These calculated values have been blurred a little, so none is exact

## Hf1 O4 Zr1 (Pc, No. 7), Y_Hf–Y_Hf center, modeled as an ordered alloy
approximate hybrid DFT (HSE06) results
transition level above valence band (0/-2): 0.85 eV

## 2H-WSe2 (P6_3/mmc, No. 194), Cl_Se–V_W center
approximate hybrid DFT (HSE06) results
remark: at or just beyond a band edge in HSE06
transition level above valence band (+1/0): 0.2 eV

## rutile TiO2 (P4_2/mnm, No. 136), aluminum interstitial migration, q=+3
approximate DFT (r2SCAN) results
migration barrier (along [0 0 1]): 0.28 eV

## diamond cubic Si (Fd-3m), Pt on Si's site next to interstitial Na
approximate hybrid DFT (HSE06) results
binding energy (positive if they attract) (Fermi level at the valence band's top): -0.03 eV

## ferroelectric orthorhombic HfO2, F_O–V_O center
approximate hybrid DFT (HSE06) results
transition level above valence band (-1/-3): 5.78 eV

## periclase (MgO), B_Mg–Li_Mg center
approximate hybrid DFT (HSE06) results
transition level above valence band (+1/0): 0.15 eV

## O4 Si1 Zr1 (I4_1/amd, No. 141), Al_Si–La_Zr center
approximate hybrid DFT (HSE06) results
remark: the host may rearrange around Al_Si–La_Zr(+1)
transition level above valence band (+1/-1): 0.74 eV

## 4H-SiC (P63mc), Al on Si's site next to B on C's site
approximate hybrid DFT (HSE06) results
transition level above valence band (+4/0): 0.01 eV

## alpha-Al2O3 (R-3c, No. 167), Ca_Al–Si_Al center
approximate hybrid DFT (HSE06) results
binding energy (positive if they attract) (Ca_Al(-1) + Si_Al(+1) → Ca_Al–Si_Al(0)): 1.17 eV

## beta-Ga2O3, Al_Ga–Li_i center
approximate hybrid DFT (HSE06) results
binding energy (positive if they attract) (Fermi level at the host's own trapped hole's level): -0.21 eV

## bixbyite In2O3, Hf_In–Zn_In center
approximate hybrid DFT (HSE06) results
transition level above valence band (+1/0): 0.49 eV

## bixbyite Y2O3 (Ia-3, No. 206), zirconium interstitial migration, q=+2
approximate DFT (r2SCAN) results
remark: If the spin changes on the way, to 2 unpaired electrons, the barrier in r2SCAN could be as low as 2.01 eV; If the spin changes on the way, to 2 unpaired electrons, the barrier in HSE06 could be as low as 1.94 eV
migration barrier (in all three dimensions): 2.06 eV

## low quartz (SiO2), Al_Si–S_O center
approximate hybrid DFT (HSE06) results
binding energy (positive if they attract) (Al_Si(+1) + S_O(+1) → Al_Si–S_O(+2)): 3.13 eV

## WC-type TaN (P-6m2, No. 187), vacancy-assisted diffusion of substitutional copper on tantalum sites
approximate DFT (r2SCAN) results
remark: 2 of the search's elastic bands or relaxations gave no result, which could hide a lower path
migration barrier (within the (0 0 1) plane): 3.2 eV

## diamond-cubic Ge (Fd-3m), Ga on Ge's site next to S on Ge's site
approximate hybrid DFT (HSE06) results
transition level above valence band (+1/0): 0.71 eV

## hexagonal La2O3 (P-3m1, No. 164), Ge_La–V_La center
approximate hybrid DFT (HSE06) results
remark: the host may rearrange around Ge_La–v_La(+1); Ge_La–v_La can rearrange into a lower defect; the host may rearrange around v_La(0)
binding energy (positive if they attract) (Ge_La(+1) + v_La(0) → Ge_La–v_La(+1)): 0.25 eV